Machine-learning estimates, not calculations

crystal & functional & remark & work of interfacial separation [J m⁻²] \\
\hline
P3$_{2}$21 silica(10$\bar{1}$1) covered by P4/nmm barium hydride iodide (001) & ML-estimated r²SCAN+rVV10 & - & 0.5 \\
Fm$\bar{3}$m yttrium antimonide (100) covered by Pm$\bar{3}$m YbHg(110) & ML-estimated r²SCAN+rVV10 & - & 1.3 \\
P4/mmm iron platinum (101) covered by R$\bar{3}$c LaCuO$_{3}$(11$\bar{2}$0) & ML-estimated r²SCAN+rVV10 & - & 2.5 \\
P6$_{3}$/mmc lithium peroxide (11$\bar{2}$0) covered by P$\bar{6}$2m tantalum nitride (10$\bar{1}$0) & ML-estimated r²SCAN+rVV10 & this method failed a lab check: work of separation & 6 \\